Machine-learning estimates, not calculations

## polar orthorhombic HfO2, Se_O-V_O pair
ML-HSE06 results
energy gain upon Se_O(-1) + v_O(-2) → Se_O–v_O(-3): 0.88 eV

## CdTe (F-43m), Ru_i(0), zinc-blende
ML-r2SCAN results
migration enthalpy: 0.68 eV

## crystalline InGaZnO4, with Ga and Zn ordered in rows, nearest-neighbour pair of Zr at a site normally held by Ga and one Cr atom in an interstitial position
ML-HSE06 results
binding energy (positive if they attract) (Zr_Ga(+1) + Cr_i(0) → Zr_Ga–Cr_i(+1)): 0.29 eV

## 4H-SiC, H_C-V_C pair with charge -1
ML-predicted HSE06 results
activation energy for migration: 3.19 eV

## bixbyite In2O3 (Ia-3), one Mo atom in place of a host In atom immediately neighbouring the W_In substitutional defect
surrogate HSE06 results
pair binding energy for a Fermi level at the conduction band's bottom: -0.29 eV

## Sc2O3 (Ia-3), F in interstitial configuration in the +1 charge state, bixbyite
surrogate r2SCAN results
long-range migration barrier: 2.11 eV

## HfZrO4 (Pc), W_Hf substitution next to a V_Hf vacancy, an ordered alloy
ML-predicted HSE06 results
binding energy (positive if they attract) (W_Hf(+2) + v_Hf(0) → W_Hf–v_Hf(+2)): 0.22 eV

## α-Al2O3, F on the O sublattice with Fe occupying one Al site as its nearest neighbour
estimated HSE06 results
binding energy (positive if they attract) (F_O(+1) + Fe_Al(-2) → F_O–Fe_Al(-1)): 1.58 eV